Approximate values from a learned model for real and hypothetical materials (not first-principles results)

When a-Ti-Ta-Te-O (cation ratio Ti:Ta:Te = 47:36:17) is calculated with ML-r2SCAN+rVV10 (remark: a learned potential made the glass), the ΔE<sub>f</sub> is -2.84 eV per atom.